Machine-learning estimates (not first-principles results).

Calculations on Co33Fe53B14 amorphous alloy with ML-r2SCAN meta-GGA (remark: a learned potential made the glass; the modulus is about 15% above a fully relaxed glass's) yield a modulus of elasticity of 166 GPa.

With ML-r2SCAN+rVV10, we obtain for amorphous 68.4ZnO–13.3In2O3–13.3Ga2O3–5.1ZrO2 (mol%) (remark: a learned potential made the glass) a modulus of elasticity of 100 GPa.

Calculations on amorphous SiO2/HfO2 with an oxide layer of 75% Lu and 25% B with ML-r2SCAN meta-GGA (remark: a learned potential made the glass; this method failed a lab check; the HfO2 is largely crystalline) yield a ΔV_T of -0.204 V.

Calculations on Ni on Pt's site in HfPt3O8 (P-1) (in the growth that favours it most) with ML-r2SCAN with HSE06 band edges (remark: further charges may be stable) yield a formation energy with the Fermi level at midgap of 0.82 eV.

With ML-DD-RSH-CAM, we obtain for Cl on Se's site in BiRuSe (P21/c) (remark: further charges may be stable) a charge-state transition level (1+/0) referenced to the VBM of 0.73 eV.

With ML-r2SCAN+rVV10, we obtain for a-Ge12Se72Te16 (remark: a learned potential made the glass) a formation energy E_f of -0.01 eV atom⁻¹.

With ML-HSE06 hybrid DFT, we obtain for a Cs2Cu2ZrSe4(20-1) slab (C2/m, #12) (from the bulk band edges) an E_vac − E_VBM of 3.21 eV.

Calculations on LaZr7Ni18Pt (Fd-3m) with ML-r2SCAN meta-GGA yield a Drude plasma frequency of 2.10 eV.

With ML-r2SCAN meta-GGA, we obtain for an YZrNbO6(011) slab (Pban, #50) an E_vac − E_VBM of 6.72 eV.

Calculations on Pa3In3Ge6Bi2O28 (Cmcm) with an ML model of a calculation of effective masses (r2SCAN on HSE06's structure, without spin-orbit coupling) yield an average hole effective mass of 3.14 m₀.

With ML-HSE06 hybrid DFT, we obtain for Cs2AuVS4 (Fddd, #70) an electronic part of the relative permittivity (ε_el) of 4.28.

Calculations on a Sr3Zr18Co3C5(001) slab (P1, #1) with ML-r2SCAN meta-GGA yield a surface energy of 0.87 J m⁻².

Calculations on a Ba-site vacancy in BaSeS3 (Pnma, #62) (optimal growth conditions for forming the defect) with ML-r2SCAN with HSE06 band edges (remark: further charges may be stable) yield a formation energy with the Fermi level at midgap of 0.91 eV.

With ML-r2SCAN meta-GGA, we obtain for TiO(SeO3) (C2/m, #12) a total (electronic + ionic) dielectric constant of 29.8.

Calculations on Pt5Ge (P-1, #2) with ML-r2SCAN meta-GGA yield a Drude plasma frequency of 4.09 eV.

Calculations on a Mn atom occupying a Cu lattice site in Cu2BeSiSe4 (I-42m, #121) with ML-HSE06 hybrid DFT (remark: further charges may be stable) yield a charge-state transition level (0/1-) referenced to the VBM of 1.83 eV.

Calculations on a-Si0.51Ta0.4Y0.09O1.263N0.594 with ML-r2SCAN meta-GGA (remark: a learned potential made the glass) yield an energy of formation of -2.31 eV atom⁻¹.

Calculations on AgInI4 (I-4, #82) with ML-r2SCAN+rVV10 yield a m_h* of 1.38 m₀.

With ML-r2SCAN with HSE06's shift, we obtain for a-Al0.69Si0.31O1.396N0.173 (remark: a learned potential made the glass; this method failed a lab check) an estimated Tauc bandgap E_g of 5.61 eV.

With ML-r2SCAN, quasi-harmonic to first order, we obtain for Y2Ti3Ag (P6_3/mmc, #194) a mean linear thermal expansion coefficient at 300 K from r2SCAN of 10.4 ×10⁻⁶ K⁻¹.

With ML-r2SCAN+rVV10, we obtain for Cs2GePbAuCl9 (Amm2, #38) an electron effective mass m* of 0.89 m₀.

With ML-r2SCAN+rVV10, we obtain for Pbcn W2C(010) on P6/mmm YSi2(10-10) (remark: this method failed a lab check) a work of separation W_sep of 3.90 J m⁻².

Calculations on interstitial H in KCdSb (P4/nmm) with ML-r2SCAN+rVV10 with HSE06 band edges (remark: further charges may be stable) yield a charge-state transition level (1+/0) referenced to the VBM of 0.30 eV.

Calculations on H in an interstitial position in Ba3Nb2O2(PO4)4 (P-1, #2) with ML-DD-RSH-CAM (remark: further charges may be stable) yield a charge-state transition level (0/1-) referenced to the VBM of 6.08 eV.

With ML-r2SCAN+rVV10, we obtain for KIn3Se4 (C222, #21) an electron effective mass m* of 0.36 m₀.

Calculations on amorphous 81.7SiO2–18.3Ga2O3 (mol%) with ML-r2SCAN meta-GGA (remark: a learned potential made the glass) yield a low-frequency dielectric constant of 5.20.

With ML-RPBE, we obtain for an AsBi(100) slab (F-43m, #216) an E_ad of C using RPBE of 4.45 eV.

With ML-HSE06 hybrid DFT, we obtain for Tl2SnAs2Se6 (P-3, #147) an estimated bandgap energy of 0.98 eV.

Calculations on CuZn(110) in contact with ilmenite-structured ZnTiO3(10−14) with ML-r2SCAN+rVV10 with HSE06 band edges yield a barrier height Φ_Bn of 1.29 eV.

With ML-HSE06 + SOC, we obtain for In0.25Ga0.75As0.4375P0.5625/In0.4375Al0.5625As0.375P0.625, strained to Al0.875Ga0.125As (001) (remark: this method failed a lab check) a valence band lineup (In0.25Ga0.75As0.4375P0.5625 measured from In0.4375Al0.5625As0.375P0.625) of 0.32 eV.

With ML-r2SCAN meta-GGA, we obtain for a FeGe/Si(001) Schottky contact an interfacial energy per unit area (γ_int) of 1.55 J m⁻².

With ML-r2SCAN meta-GGA, we obtain for Ru2P3 (P6_3/mmc, #194) a room-temperature resistivity of 32.9 micro-ohm cm.